* BaCuCS3 (space group C2/m, monoclinic): ML-DFT (r2SCAN) estimated bandgap energy 0.81 eV
* HfCuWIn2 (space group P-31c): ML-DFT (r2SCAN) estimated bandgap energy 0.00 eV
* K4CdP14 (space group C2/c, monoclinic): ML-DFT (r2SCAN) estimated bandgap energy 2.25 eV
* silver niobium oxide (space group R-3c, rhombohedral): ML-r²SCAN+rVV10 estimated bandgap energy 1.75 eV
* Al3Cu (space group I4/mmm, tetragonal): ML-DFT (r2SCAN) estimated bandgap energy 0.00 eV
* Li6Fe5CoAs6 (space group C222, orthorhombic): ML-DFT (r2SCAN) estimated bandgap energy 0.00 eV
* Au8Zn3Cu2 (space group Cmmm): ML-DFT (r2SCAN) estimated bandgap energy 0.00 eV
* Y2CdTi2S7 (space group C2/m): ML-DFT (r2SCAN) estimated bandgap energy 0.04 eV
* Ni5Ge4O13 (space group C2): ML-r²SCAN+U estimated bandgap energy 2.66 eV
* Cr2Ge (space group I4/mmm, tetragonal): ML-DFT (r2SCAN) estimated bandgap energy 0.00 eV
* YScCu2Sn2 (space group P-3m1, trigonal): ML-DFT (r2SCAN) estimated bandgap energy 0.00 eV
* TiTaMo (space group Cm, monoclinic): ML-DFT (r2SCAN) estimated bandgap energy 0.00 eV
* La6SnSb2Te3 (space group C2/m, monoclinic): ML-r²SCAN+rVV10 estimated bandgap energy 0.00 eV
* Sr2Pt4Ti3Bi (space group P-4m2, tetragonal): ML-DFT (r2SCAN) estimated bandgap energy 0.00 eV
* Ca12Sc12Ga3Cu2Sb3 (space group P4/mmm): ML-DFT (r2SCAN) estimated bandgap energy 0.00 eV
* As2Te2S (space group C2/m, monoclinic): ML-r²SCAN+rVV10 estimated bandgap energy 0.73 eV